Learned estimates of DFT results for known or invented materials.

compound, space group, theory, formation energy from the elements [eV/atom]
Ca₃Y₃Ga₆Si₂, P3m1, ML-r2SCAN, -0.67
Sr₃Mg₄GaSi₉Ni₄, R-3m, ML-r2SCAN, -0.40